Estimates for ideal, clean interfaces

Formula	Method	Remark	Result
ZrTe$_5$ (010) [Cmcm] on top of Re (0001) [P6$_3$/mmc]	ML-predicted r2SCAN+rVV10	-	ideal work of separation (W$_{sep}$) 1.39 J/m²
NbGe$_2$ (10$\bar{1}$0) [P6$_2$22] on top of Nb$_3$Au (100) [Pm$\bar{3}$n]	ML-predicted r2SCAN+rVV10	-	ideal work of separation (W$_{sep}$) 4.23 J/m²
Pd$_2$B (101) [Pnnm] on top of InF$_3$ (11$\bar{2}$0) [R$\bar{3}$c]	ML-predicted r2SCAN+rVV10	this method failed a lab check: work of separation	ideal work of separation (W$_{sep}$) 0.55 J/m²
Tc (10$\bar{1}$0) [P6$_3$/mmc] on top of LaSb (100) [Fm$\bar{3}$m]	ML-predicted r2SCAN+rVV10	-	ideal work of separation (W$_{sep}$) 2.26 J/m²
SrMg (110) [Pm$\bar{3}$m] on top of Lu (10$\bar{1}$1) [P6$_3$/mmc]	ML-predicted r2SCAN+rVV10	-	ideal work of separation (W$_{sep}$) 1.54 J/m²
WB (112) [I4$_1$/amd] on top of TiN (100) [Fm$\bar{3}$m]	ML-predicted r2SCAN+rVV10	-	ideal work of separation (W$_{sep}$) 2.61 J/m²
Ga (010)/TaSi$_2$ (0001) (C40 type) interface	ML-predicted r2SCAN+rVV10	this method has passed no lab check, and failed one on pairs that react	separation work 2.51 J/m²
Rh (111)/Mo-terminated SrMoO$_3$ (001) (cubic perovskite type) interface	ML-predicted r2SCAN+rVV10	this method has passed no lab check, and failed one on pairs that react	separation work 2.81 J/m²
I-42m Cu2CdGeTe4(110) on Pm-3m CsAu(110)	ML-predicted r2SCAN+rVV10	-	ideal work of separation (W$_{sep}$) 0.78 J/m²
Tl (10$\bar{1}$1) [P6$_3$/mmc] on top of AlTaO$_4$ (010) [Pbcn]	ML-predicted r2SCAN+rVV10	this method failed a lab check: work of separation	ideal work of separation (W$_{sep}$) 0.56 J/m²
ScGe$_2$ (010) [Cmcm] on top of CeO$_2$ (111) [Fm$\bar{3}$m]	ML-predicted r2SCAN+rVV10	this method failed a lab check: work of separation	ideal work of separation (W$_{sep}$) 1.99 J/m²
ZrSi (010) [Cmcm] on top of Ag$_2$ZnSnS$_4$ (103) [I$\bar{4}$2m]	ML-predicted r2SCAN+rVV10	this method failed a lab check: work of separation	ideal work of separation (W$_{sep}$) 1.49 J/m²
CaAg (001) [Cmcm] on top of TaP (001) [I4$_1$md]	ML-predicted r2SCAN+rVV10	-	ideal work of separation (W$_{sep}$) 2.5 J/m²
P63/mmc Ti3SiC2(0001) on P63/mmc InSe(0001)	ML-predicted r2SCAN+rVV10	this method failed a lab check: work of separation	ideal work of separation (W$_{sep}$) 2.44 J/m²
Ru$_5$Si$_3$ (010) [Pbam] on top of NdPt$_2$ (110) [Fd$\bar{3}$m]	ML-predicted r2SCAN+rVV10	-	ideal work of separation (W$_{sep}$) 4.01 J/m²
Ba$_3$SnO (111) [Pm$\bar{3}$m] on top of Co (0001) [P6$_3$/mmc]	ML-predicted r2SCAN+rVV10	-	ideal work of separation (W$_{sep}$) 2.29 J/m²
Im-3m V(110) on Pm-3m HoHg(110)	ML-predicted r2SCAN+rVV10	-	ideal work of separation (W$_{sep}$) 3.03 J/m²
F-43m ZnTe(110) on P63/mmc SrCuAs(10-10)	ML-predicted r2SCAN+rVV10	-	ideal work of separation (W$_{sep}$) 0.55 J/m²
Fm-3m TiC(100) on Fm-3m BaSe(100)	ML-predicted r2SCAN+rVV10	this method failed a lab check: work of separation	ideal work of separation (W$_{sep}$) 0.52 J/m²
ScGe (010) [Cmcm] on top of Ti (10$\bar{1}$1) [P6$_3$/mmc]	ML-predicted r2SCAN+rVV10	-	ideal work of separation (W$_{sep}$) 2.93 J/m²
SnTe (110) [Fm$\bar{3}$m] on top of Al$_2$O$_3$ (100) [C2/m]	ML-predicted r2SCAN+rVV10	-	ideal work of separation (W$_{sep}$) 0.33 J/m²
Bi$_2$O$_2$Se (112) [I4/mmm] on top of InGaN$_2$ (010) [Pmc2$_1$] [wurtzite (10-10)]	ML-predicted r2SCAN+rVV10	-	ideal work of separation (W$_{sep}$) 1.77 J/m²
AuSn (10$\bar{1}$0) [P6$_3$/mmc] on top of Na$_3$AgO$_2$ (001) [Ibam]	ML-predicted r2SCAN+rVV10	this method failed a lab check: work of separation	ideal work of separation (W$_{sep}$) 0.88 J/m²
Pt (100) [Fm$\bar{3}$m] on top of Hf (0001) [P6$_3$/mmc]	ML-predicted r2SCAN+rVV10	-	ideal work of separation (W$_{sep}$) 6.99 J/m²